compound  space group  case  method  remark  result
Ca6Al3Zn3Pt4Au  Cmmm  -  ML-r2SCAN+rVV10  -  G 28 GPa
As₂BK₃  C2/c  -  ML-r2SCAN and r2SCAN+rVV10  -  εs 8
Ba₃NiS₉SnTi  P1̄  -  ML-r²SCAN  -  high-frequency dielectric constant 7.9
Fe (110)/LaScO₃ (001)  -  -  ML-r2SCAN+rVV10  this method failed a lab check  work of interfacial separation per unit area 1.8 J/m^2
a-Al₂O₃/LuPt interface  -  -  ML-r²SCAN  a learned potential made the glass  W_sep (unrelaxed) 2.5 J/m^2
Ga₀.₄₃₇₅In₀.₅₆₂₅As/AlP₀.₁₈₇₅As₀.₈₁₂₅ heterostructure on GaAs(001)  -  -  ML-HSE06+SOC  this method failed a lab check  barrier height for electrons going from the first layer to the second layer 0.4 eV
As2S3  P-1  -  ML-r2SCAN and r2SCAN+rVV10  -  εs 8
Ag₄MgSc₅  P4/mmm  neutral Sc monovacancy, Sc-rich  ML-r²SCAN  -  E_f 1.6 eV